A fitted model's guesses for known or invented materials

| Formula | Space group | Functional | Lattice vibrational free energy at 600 K [meV atom⁻¹] |
|---|---|---|---|
| K3Na3PuO6 | Ima2 | ML-r2SCAN+U | -107 |
| Ru5O5F7 | I4mm | ML-r²SCAN | -44 |
| RuBiAsO | #129 | ML-r²SCAN | -142 |
| Hf2Sb2O | P-3m1 | ML-r²SCAN | -170 |
| Al(SO4)F | P-1 | ML-r²SCAN | 17 |
| Ru$_4$La$_{11}$ | #225 | ML-r²SCAN | -275 |
| AlInTeSO8F2 | C2/c | ML-r²SCAN | -27 |
| Ru$_{12}$Ir$_{22}$Ca$_{11}$ | #123 | ML-r²SCAN | -175 |
| Ga$_{10}$CaO$_{15}$ | #64 | ML-r2SCAN+U | -45 |
| MgPdF6 | R-3 | ML-r²SCAN | -60 |
| LiNO3 | C2/c | ML-r²SCAN | 1 |
| Zn$_2$Y$_2$O$_5$ | #12 | ML-r²SCAN | -74 |